These calculated values have been blurred a little, so none is exact

MgO (Fm-3m), N_O substitution beside substitutional Ga on the Mg sublattice | approximate HSE06 | E(+1/0) − E_VBM: 1.73 eV
CaF2 (Fm-3m), Y_Ca-Y_Ca pair | approximate HSE06 (remark: the host may rearrange around Y_Ca–Y_Ca(0)) | location of ε(+2/0) above the valence band edge: 7.82 eV
zinc-blende GaP, S on P's site next to a vacancy of P | approximate HSE06 (remark: the host may rearrange around S_P–v_P(0); S_P–v_P can rearrange into a lower defect) | +2/0 charge-state transition energy above the VBM: 1.12 eV
alpha-quartz SiO2 (P3221), one C atom in place of a host Si atom paired with an extra Cu atom between lattice sites at nearest-neighbour distance | approximate HSE06 (remark: C_Si–Cu_i(-2) can rearrange into a lower defect; the host may rearrange around C_Si–Cu_i(-2); some electrons of C_Si–Cu_i(-2) may be the host's own; C_Si–Cu_i(-3) can rearrange into a lower defect; the host may rearrange around C_Si–Cu_i(-3); some electrons of C_Si–Cu_i(-3) may be the host's own; C_Si–Cu_i(-3) may not be converged; C_Si–Cu_i can rearrange into a lower defect) | thermodynamic charge transition level (-2/-3) from the valence band: 8.06 eV
α-Al2O3 (R-3c), C on the O site next to a Ga_Al substitution | approximate HSE06 | ε(0/-1) − E_V: 3.49 eV
monoclinic Ga2O3, Li on Ga's site next to Zn on Ga's site | approximate HSE06 | position of the 0/-1 level above the VBM: 1.75 eV
rhombohedral LaAlO3, nearest-neighbour configuration of the V_Al defect and the N-on-O substitution | approximate HSE06 (remark: N_O–v_Al(+5) may not be converged; the host may rearrange around N_O–v_Al(+4)) | +5/+4 charge-state transition energy above the VBM: 0.32 eV
hafnon, HfSiO4, first-neighbour pair formed by interstitial H and the B_Si substitutional defect | approximate HSE06 | E(0/-2) − E_VBM: 5.67 eV